# Surrogate-model predictions

ML-DFT (r2SCAN) run on H10B2N2 (Pc), N and H on each other's sites, charge: 0 finished: formation energy of a close antisite pair = 0.61 eV
ML-DFT (r2SCAN) run on Ag2V3SeS6 (Pm), Ag_Se + Se_Ag antisite pair, charge: 0 finished: formation energy of a close antisite pair = 1.60 eV
ML-DFT (r2SCAN) run on Mg2PdPt (Fm-3m), Pt_Pd + Pd_Pt antisite pair, charge: 0 finished: formation energy of a close antisite pair = 0.17 eV
ML-DFT (r2SCAN) run on tantalum digermanide (TaGe2) (Fm-3m), Ge_Ta + Ta_Ge antisite pair, charge: 0 finished: formation energy of a close antisite pair = 3.28 eV
ML-DFT (r2SCAN) run on Pd2Co (Pnma), Co_Pd + Pd_Co antisite pair, charge: 0 finished: formation energy of a close antisite pair = 0.33 eV
ML-r2SCAN+rVV10 run on InAs (F-43m), As and In on each other's sites, charge: 0 finished: formation energy of a close antisite pair = 2.90 eV
ML-DFT (r2SCAN) run on Y2ZrMnO6 (I4/m), Mn_Zr + Zr_Mn antisite pair, charge: 0 finished: formation energy of a close antisite pair = 0.69 eV
ML-DFT (r2SCAN) run on AgAsSe3 (C2), Ag_Se + Se_Ag antisite pair, charge: 0 finished: formation energy of a close antisite pair = 1.35 eV
ML-DFT (r2SCAN) run on Mn(NO3)2 (Pa-3), Mn and N on each other's sites, charge: 0 finished: formation energy of a close antisite pair = 3.89 eV
ML-DFT (r2SCAN) run on Ag3Ge2PPd7 (Amm2), Ge_P + P_Ge antisite pair, charge: 0 finished: formation energy of a close antisite pair = 0.12 eV
ML-DFT (r2SCAN) run on ScPt (Pmma), Pt and Sc on each other's sites, charge: 0 finished: formation energy of a close antisite pair = 3.49 eV
ML-DFT (r2SCAN) run on Cu5CdS (P4/mmm), Cu_Cd + Cd_Cu antisite pair, charge: 0 finished: formation energy of a close antisite pair = 0.48 eV